## Ca<sub>2</sub>BaH<sub>6</sub> (Immm, #71)
ML-r²SCAN results
electron effective mass: 0.55 m_e

## MnSrBaTe<sub>3</sub> (Cmcm, #63)
ML-r²SCAN+rVV10 results
electron effective mass: 0.57 m_e

## C10H11ClN4 (P-1)
ML-r²SCAN+rVV10 results
electron effective mass: 6.1 m_e

## MnBa<sub>2</sub>F<sub>6</sub> (I4/mmm, #139)
ML-r²SCAN+U results
electron effective mass: 0.60 m_e

## RaLuAgS3 (C2/m)
ML-r²SCAN+rVV10 results
electron effective mass: 0.43 m_e

## Li4BiCrS6 (C2)
ML-r²SCAN+U results
electron effective mass: 1.97 m_e

## C<sub>12</sub>H<sub>16</sub>O<sub>7</sub> (P-1, #2)
ML-r²SCAN+rVV10 results
electron effective mass: 9.2 m_e

## C<sub>21</sub>H<sub>13</sub>BrO (P-1, #2)
ML-r²SCAN+rVV10 results
electron effective mass: 6.0 m_e

## VMgAsO<sub>6</sub> (P-31c, #163)
ML-r²SCAN results
electron effective mass: 1.14 m_e

## Be<sub>2</sub>SeS (I-42d, #122)
ML-r²SCAN+rVV10 results
electron effective mass: 0.38 m_e

## RaZnAg2P2O8 (I-4)
ML-r²SCAN results
electron effective mass: 0.47 m_e

## BiRbCs<sub>2</sub>O<sub>6</sub> (Fm-3m, #225)
ML-r²SCAN results
electron effective mass: 0.70 m_e

## Sr3CoLa2O9 (P-3m1)
ML-r²SCAN+U results
electron effective mass: 6.1 m_e

## C<sub>16</sub>H<sub>17</sub>BrV<sub>2</sub>O<sub>3</sub> (P-1, #2)
ML-r²SCAN+rVV10 results
electron effective mass: 20.2 m_e

## Sn<sub>2</sub>NiF<sub>6</sub> (P-3, #147)
ML-r²SCAN+U results
electron effective mass: 3.7 m_e

## Fr2W(O2)4 (P21/c)
ML-r²SCAN+rVV10 results
electron effective mass: 19.2 m_e

## PuLuRa<sub>2</sub>O<sub>6</sub> (P2/m, #10)
ML-r²SCAN+U results
electron effective mass: 25.1 m_e

## Mn<sub>15</sub>NiO<sub>32</sub> (R-3m, #166)
ML-r²SCAN+U results
electron effective mass: 2.8 m_e

## Sn<sub>2</sub>PtRuTa<sub>2</sub> (I-42d, #122)
ML-r²SCAN results
electron effective mass: 0.48 m_e

## FeNb<sub>2</sub>CaO<sub>6</sub> (C2/m, #12)
ML-r²SCAN+U results
electron effective mass: 4.1 m_e

## Cu<sub>3</sub>KTe<sub>2</sub> (C2/m, #12)
ML-r²SCAN+rVV10 results
electron effective mass: 0.239 m_e

## CsAcTeSe (R3m)
ML-r²SCAN+rVV10 results
electron effective mass: 0.52 m_e

## Ga<sub>2</sub>CaO<sub>4</sub> (Pbcm, #57)
ML-r²SCAN, without spin-orbit coupling, over all directions results
electron effective mass: 0.34 m_e

## H<sub>32</sub>C<sub>31</sub>O<sub>9</sub> (P2<sub>1</sub>, #4)
ML-r²SCAN+rVV10 results
electron effective mass: 17.1 m_e

## PaYCa<sub>2</sub>As<sub>4</sub> (P2/m, #10)
ML-r²SCAN+rVV10 results
electron effective mass: 0.42 m_e

## Ac<sub>2</sub>O<sub>3</sub> (Pnma, #62)
ML-r²SCAN results
electron effective mass: 0.56 m_e

## AgBe2GaS4 (C2/c)
ML-r²SCAN results
electron effective mass: 0.47 m_e

## TiS<sub>2</sub>O<sub>6</sub> (R3, #146)
ML-r²SCAN+rVV10 results
electron effective mass: 5.6 m_e

## LaSb<sub>3</sub>O<sub>14</sub>P<sub>2</sub> (R-3m, #166)
ML-r²SCAN+rVV10 results
electron effective mass: 0.53 m_e

## Pb<sub>5</sub>O<sub>6</sub> (P2<sub>1</sub>/c, #14)
ML-r²SCAN+rVV10, without spin-orbit coupling, over all directions results
electron effective mass: 0.68 m_e

## Ca<sub>2</sub>GeSe<sub>2</sub>S (Cmm2, #35)
ML-r²SCAN+rVV10 results
electron effective mass: 0.274 m_e

## CuGeAt<sub>4</sub> (P1, #1)
ML-r²SCAN+rVV10 results
electron effective mass: 0.72 m_e